Machine-learning estimates, not calculations

crystal	space group	case	functional	result
2H-MoS2	P63/mmc	Al on Mo's site next to In on Mo's site	estimated HSE06	binding energy with the Fermi level at the valence band's top 0.09 eV
diamond	-	O on the C site paired with interstitial Be	ML-predicted HSE06	binding energy for all-neutral constituents 3.77 eV
θ-Al2O3	-	C-on-O substitution as a nearest neighbour of N substituting for O	ML-HSE06	binding energy of the pair in charge state +3 3.89 eV
m-ZrO2	-	Se_O-Y_Zr complex	estimated HSE06	complex binding energy with E_F at mid-gap 0.13 eV
wurtzite AlN	P63mc	Fe on Al's site next to Fe on Al's site	ML-estimated HSE06	binding energy for Fe_Al(-1) + Fe_Al(-1) → Fe_Al–Fe_Al(-2) -0.31 eV
silicon	-	Ru_Si-Na_i pair	ML-HSE06	complex binding energy for total charge +3 -0.57 eV
cuprite Cu2O	-	Ge atom at an interstitial site with charge +4	ML-HSE06	migration barrier 0.93 eV
wurtzite GaN	P63mc	interstitial K next to interstitial Li	ML-predicted HSE06	neutral binding energy -0.28 eV
cubic Y2O3	Ia-3	W_Y substitution beside a titanium atom occupying an yttrium site	estimated HSE06	neutral-state association energy 0.55 eV
CuAu-I ordered InGaAs2	-	Sb substituting for Ga immediately neighbouring Lu occupying one In site, an ordered alloy	ML-HSE06	binding energy (positive if they attract) (Lu_In(0) + Sb_Ga(+2) → Lu_In–Sb_Ga(+2)) -0.04 eV
alpha-quartz GeO2	P3121	nearest-neighbour configuration of Lu substituting for Ge and F occupying one O site	ML-predicted HSE06	binding energy for all-neutral constituents 4.86 eV
zinc-blende SiC	-	B at a site normally held by C as a nearest neighbour of substitutional Hf on the C site	ML-predicted HSE06	fixed-charge binding energy (q = +1) 1.42 eV